# Machine-learning estimates for real and hypothetical materials

1. Pb (111)/PdSi (011) interface: ML-r2SCAN+rVV10 (remark: this method failed a lab check) interfacial cleavage energy 1.37 J m⁻²
2. PtS2 (0001) (P-3m1) with an In6S7 (100) (P2_1/m) overlayer: ML-r2SCAN+rVV10 with HSE06 band edges valence band offset ΔE_v (positive if lower in PtS2) 0.58 eV
3. Pb (100)–1L-GaS interface: ML-r2SCAN+rVV10 ideal work of separation (unrelaxed) 0.25 J m⁻²
4. BN (110) (F-43m) with a CaMg2Bi2 (0001) (P-3m1) overlayer: ML-r2SCAN+rVV10 with HSE06 band edges valence band offset ΔE_v (positive if lower in BN) 4.25 eV
5. barium hexachloroplatinate in #148, Ba–Pt antisite pair, charge: 0: ML-r2SCAN+U formation energy of a close antisite pair 4.60 eV
6. Li (100) (Im-3m) deposited on Au (100) (Fm-3m): ML-r2SCAN+rVV10 (remark: this method failed a lab check) work of separation (WoS) 2.71 J m⁻²
7. β-Y1.5In0.5O3/β-Al0.75Ga1.25O3 on β-Al0.5In0.25Ga1.25O3(−201): an ML model of a dielectric-dependent hybrid+SOC (remark: this method failed a lab check) valence band offset ΔE_v (positive if lower in β-Al0.75Ga1.25O3) 0.29 eV
8. zirconium silicon oxynitride glass (Zr0.82Si0.18O0.938N0.708): ML-r2SCAN+rVV10 (remark: a learned potential made the glass) Young's modulus (Y) 146 GPa
9. CdSTe (Te fraction 0.875)/MgTe heterojunction (substrate: CdTe(001)): ML-HSE06+SOC (remark: this method failed a lab check) conduction band offset ΔE_c (positive if lower in CdS0.125Te0.875) 1.20 eV
10. Os (0001)/WO3 (001) interface: ML-r2SCAN+rVV10 with HSE06 band edges n-SBH 0.26 eV
11. PdSb on H-terminated diamond(110): ML-r2SCAN with HSE06 band edges (remark: this method failed a lab check) n-SBH 4.91 eV
12. Be2AlSbTe2 in #47: ML-HSE06 predicted bandgap energy 1.39 eV
13. Ba2H3At in #155: ML-HSE06 predicted bandgap energy 3.54 eV
14. sodium thiophosphate in #31, H interstitial: an ML model of the study of a defect (r2SCAN, against HSE06's band edges) (remark: further charges may be stable) defect formation enthalpy at mid-gap E_F under the growth conditions most favourable to the defect 1.75 eV
15. Y2Ge5SiB2 in #127: ML-r²SCAN room-temperature resistivity 39.0 μΩ-cm
16. Se0.49As0.36Sb0.15 glass: ML-r2SCAN+D3 (remark: a learned potential made the glass) ΔE_f -0.04 eV/atom
17. 6H-SiC (000-1) contacted by Pd2Ge: ML-r²SCAN interface energy E_int 1.54 J m⁻²
18. Si0.65Ta0.21Al0.14Ox glass: ML-r2SCAN+rVV10 (remark: a learned potential made the glass) density 3.43 g/cc
19. Tl2SrO2 in P-3m1: ML-r²SCAN formation energy from the elements -1.59 eV/atom
20. AgScS2 in #12: ML-HSE06 predicted bandgap energy 2.12 eV
21. La10Zn14Cu11 in Pmm2: ML-r²SCAN ω_p 2.92 eV
22. Ca2Ru2O7 in #156, at 300 K: ML-r²SCAN lattice thermal conductivity κ_pure of isotopically pure material 3.05 W m-1 K-1
23. KTbS2 in #166, F substituting for S: ML-r2SCAN+rVV10 with HSE06 band edges (remark: further charges may be stable; 4f levels left out) donor level (+/0) above E_v 3.14 eV
24. sodium yttrium sulfide in #227: ML-r²SCAN ε_∞ 4.80